Estimated by a model fitted to DFT

Compound  Symmetry  Case  Theory  Remark  Result
hexagonal La2O3  P-3m1  C on O's site next to In on La's site  surrogate HSE  -  binding energy E_b for (C_O–In_La)[6+] from C_O[6+] + In_La[0] (positive means attraction) 1.06 eV
zinc-blende indium phosphide  -  N–K defect pair (N_P–K_i)  surrogate HSE  -  binding energy E_b for neutral pair from neutral constituents (positive means attraction) 0.05 eV
alpha-quartz germanium dioxide  -  Be–Cl defect pair (BeGe–ClO)  ML-predicted HSE  -  binding energy E_b for (Be_Ge–Cl_O)[0] from Be_Ge[-] + Cl_O[+] (positive means attraction) 2.23 eV
AlAs (aluminum arsenide)  F-43m, No. 216  S interstitial migration, zinc-blende, singly positive  ML-predicted r²SCAN  -  migration barrier 1.26 eV
monoclinic zirconia  -  B–Fe defect pair (BZr–FeZr)  surrogate HSE  -  binding energy E_b for (B_Zr–Fe_Zr)[3+] from B_Zr[2+] + Fe_Zr[+] (positive means attraction) 0.2 eV
anatase (titanium dioxide)  -  F–Mg defect pair (FO–MgTi)  surrogate HSE  -  binding energy E_b for Fermi level at the host's own trapped hole's level (positive means attraction) 0.2 eV
alpha-tin monoxide  -  Ge–P defect pair (GeSn–PO)  estimated HSE  shallow levels aren't counted  acceptor ionization energy (-/0) 0.24 eV
β-silicon nitride  -  Fe–Re defect pair (FeSi–ReSi)  estimated HSE  -  binding energy E_b for (Fe_Si–Re_Si)[2+] from Fe_Si[0] + Re_Si[2+] (positive means attraction) 0.25 eV
3C-silicon carbide  -  S–Cu defect pair (S_C–Cu_i)  ML-HSE  -  binding energy E_b for (S_C–Cu_i)[+] from S_C[2+] + Cu_i[-] (positive means attraction) 1.27 eV
HfO2  Pca21  Pd migration by the interstitial mechanism, polar orthorhombic, charge 0  estimated r²SCAN  -  migration barrier 1.22 eV
wurtzite gallium nitride  -  W–Cl defect pair (W_Ga–Cl_i)  ML-predicted HSE  shallow levels aren't counted  trap level E_t − E_v (2+/3+) 0.83 eV
cubic scandium oxide  Ia-3, No. 206  Nb–Te defect pair (NbSc–TeO)  ML-estimated HSE  -  binding energy E_b for E_F = E_v + E_g/2 (positive means attraction) 0.7 eV
germanium-I  -  Au–H defect pair (Au_Ge–H_i)  ML-predicted HSE  -  binding energy E_b for (Au_Ge–H_i)[0] from Au_Ge[-] + H_i[+] (positive means attraction) 1.01 eV
2H-WSe2  P63/mmc  B on W's site next to La on W's site  ML-HSE  -  binding energy E_b for (B_W–La_W)[0] from B_W[0] + La_W[0] (positive means attraction) 1.64 eV
ZrN (zirconium nitride)  Fm-3m, No. 225  Sn–vacancy pair moving on the Zr sublattice, rock-salt  surrogate r²SCAN  -  migration barrier 3.48 eV
alpha-Al2O3  R-3c  vacancy of Al next to interstitial Fe  ML-predicted HSE  -  binding energy E_b for p-type limit, E_F = E_v (positive means attraction) 1.25 eV
MgO  Fm-3m  Ge on Mg's site next to Na on Mg's site  ML-predicted HSE  -  binding energy E_b for (Ge_Mg–Na_Mg)[+] from Ge_Mg[2+] + Na_Mg[-] (positive means attraction) 0.97 eV
cubic gallium arsenide  -  C–Ga defect pair (CAs–GaAs)  estimated HSE  shallow levels aren't counted  trap level E_t − E_v (3-/2-) 1.07 eV
bixbyite In2O3  Ia-3  P on In's site next to interstitial F  ML-estimated HSE  -  binding energy E_b for E_F = E_v + E_g/2 (positive means attraction) 1.11 eV
wurtzite aluminum nitride  -  As–Ga defect pair (AsN–GaAl)  ML-predicted HSE  shallow levels aren't counted  trap level E_t − E_v (+/2+) 0.72 eV
cubic gallium phosphide  -  B–Be defect pair (BGa–BeGa)  ML-estimated HSE  -  binding energy E_b for (B_Ga–Be_Ga)[-] from B_Ga[0] + Be_Ga[-] (positive means attraction) -0.07 eV
rhombohedral LaAlO3  R-3c  Sb on La's site next to Sn on La's site  ML-estimated HSE  shallow levels aren't counted  trap level E_t − E_v (3-/-) 4.68 eV
HfZrO4  Pc  Mg on Hf's site next to interstitial Na, an ordered alloy  ML-estimated HSE  -  binding energy E_b for (Mg_Hf–Na_i)[+] from Mg_Hf[0] + Na_i[+] (positive means attraction) 0.69 eV
HfSiO4 (hafnium silicate)  I41/amd, No. 141  O–Na defect pair (O_Hf–Na_i)  estimated HSE  shallow levels aren't counted  trap level E_t − E_v (4-/3-) 6.15 eV
cubic boron arsenide  -  C–Ni defect pair (C_As–Ni_i)  surrogate HSE  shallow levels aren't counted  acceptor ionization energy (-/0) 0.13 eV
diamond cubic silicon  Fd-3m, No. 227  Pd–Na defect pair (Pd_Si–Na_i)  ML-predicted HSE  -  binding energy E_b for n-type limit, E_F = E_c (positive means attraction) 0.78 eV
WS2 (tungsten disulfide)  P63/mmc, No. 194  La interstitial migration, bulk 2H, triply positive  ML-predicted r²SCAN  -  migration barrier 1.54 eV
α-quartz silica  -  Li–Cu defect pair (Li_Si–Cu_i)  ML-estimated HSE  -  binding energy E_b for (Li_Si–Cu_i)[-] from Li_Si[2-] + Cu_i[+] (positive means attraction) 3.93 eV
zinc-blende boron nitride  -  defect pair of zinc incorporated on the boron sublattice and sulfur incorporated on the nitrogen sublattice  ML-HSE  shallow levels aren't counted  trap level E_t − E_v (0/+) 0.44 eV
CuAu-type In0.5Ga0.5As  -  Cl–H defect pair (Cl_As–H_i), ordered alloy  surrogate HSE  -  binding energy E_b for neutral pair from neutral constituents (positive means attraction) 0.56 eV
monoclinic gallium oxide  -  C–O defect pair (C_O–O_i)  ML-estimated HSE  -  binding energy E_b for E_F = E_v + E_g/2 (positive means attraction) 3.11 eV
GaSb  F-43m  Ti migration by the vacancy mechanism, zinc-blende, on Ga's site, paired with a vacancy of Ga, charge +1  estimated r²SCAN  -  migration barrier 1.75 eV